Surrogate-model predictions for known or invented materials (not simulated directly).

ML-r²SCAN+rVV10 run on Y8SnTe3Se3 (No. 166), neutral Se monovacancy, selenium chemical potential at its upper limit finished: formation energy of the unrelaxed defect = 4.9 eV